Approximate values from a learned model for possibly hypothetical materials (not first-principles results):

interface of NaSbO3 with BaTi0.5Ge0.5O3 (substrate: SrTiO3(001)) by an ML model of a dielectric-dependent hybrid + spin-orbit coupling (remark: this method failed a lab check) => conduction-band edge of BaTi0.5Ge0.5O3 above that of NaSbO3 2.0 eV
P21 HfZrO4(001) [ferroelectric hafnia (100)] on Pnma AlO2H(100) by ML-r²SCAN+rVV10 (remark: this method failed a lab check) => W_sep 1.2 J m⁻²
FeAg6As3Ru3Rh9 (space group P-3m1, no. 164) by ML-r2SCAN meta-GGA => intrinsic resistivity at 300 K 26 μΩ cm
Co3Cr2O8 (space group C222_1, no. 20) by ML-r²SCAN+U => me* 6 m_0